Estimated by a model fitted to DFT

surrogate HSE06 run on β-Ga2O3, P on Ga's site next to Si on Ga's site finished: reaction energy gain for P_Ga(+2) + Si_Ga(+1) → P_Ga–Si_Ga(+3) = -0.48 eV
ML-estimated HSE06 run on zinc-blende InP, W substituting for In immediately neighbouring a single F interstitial finished: binding energy (positive if they attract) (between neutral defects) = 1.64 eV
ML-predicted HSE06 run on diamond cubic Si (space group Fd-3m), nearest-neighbor pair of a Co interstitial and a Co_i interstitial finished: binding energy in the neutral charge state = 0.52 eV
surrogate HSE06 run on hafnon, HfSiO4, nearest-neighbour configuration of a single Cl interstitial and a single Ge atom replacing Hf finished: binding energy evaluated at the conduction band's bottom = -0.1 eV
ML-estimated HSE06 run on β-Si3N4, arsenic atom occupying a nitrogen site next to zirconium at a silicon site finished: neutral binding energy = -0.04 eV
ML-HSE06 run on hexagonal La2O3 (space group P-3m1), Mo on the La site paired with Nb substituting for La finished: association energy for Mo_La(-2) + Nb_La(-1) → Mo_La–Nb_La(-3) = 0.77 eV
ML-HSE06 run on 4H-SiC, nearest-neighbour pair of F at a site normally held by Si and substitutional Bi on the Si site finished: Fermi-level-dependent binding energy at the valence band's top = -0.47 eV
estimated HSE06 run on wurtzite AlN (space group P63mc), first-neighbour pair formed by Y on the Al sublattice and one Al atom in an interstitial position finished: binding energy (Fermi level at the conduction band's bottom) = 0.88 eV
surrogate HSE06 run on C (space group Fd-3m), single Si atom replacing C immediately neighbouring the Te-on-C substitution finished: pair binding energy for a Fermi level at the conduction band's bottom = -0.88 eV
estimated HSE06 run on cubic GaAs, substitutional Ag on the Ga sublattice next to Mg replacing a Ga atom finished: Fermi-level-dependent binding energy at the valence band's top = 0.19 eV
surrogate HSE06 run on wurtzite GaN (space group P63mc), interstitial lithium beside hafnium substituting for gallium finished: stabilization energy of the pair in Hf_Ga(+1) + Li_i(+1) → Hf_Ga–Li_i(+2) = -0.39 eV
ML-predicted HSE06 run on zinc-blende GaSb, Ti occupying one Ga site and substitutional As on the Ga site side by side finished: binding energy evaluated at mid-gap = 0.12 eV